Compound & Space group & Functional & Predicted band gap including spin-orbit coupling [eV] \\
\hline
NaLiZnNiF6 & P-1 & ML-HSE06 & 6.47 \\
orthorhombic As1 Be1 Na1 O4 & Fmm2 & ML-HSE06 & 6.07 \\
monoclinic Cs1 F6 K3 Rb2 & C2/m & ML-HSE06 & 7.72 \\
trigonal Al6 Ta1 Zn2 & P3̄m1 & ML-r2SCAN & 0.00 \\
trigonal Bi2 O9 Ti3 & P3₁21 & ML-r2SCAN & 2.67 \\
tetragonal Br1 Cl4 Rb1 & I4/mcm & ML-HSE06 & 3.64 \\
Li6FeNi5Pt9Rh2 & C2/m & ML-r2SCAN & 0.00 \\
tetragonal Cu1 Mn2 Te2 & P4mm & ML-r2SCAN & 0.30 \\
tetragonal Cd1 Mg2 Te3 & I4̄m2 & ML-HSE06 & 2.35 \\
triclinic Al2 H9 O18 V4 & P1̄ & ML-r²SCAN+U & 1.29 \\
orthorhombic In1 Mg4 Ni1 & Immm & ML-r2SCAN & 0.00 \\
monoclinic K4 Mn1 O8 Tl3 & C2/m & ML-r2SCAN & 0.65 \\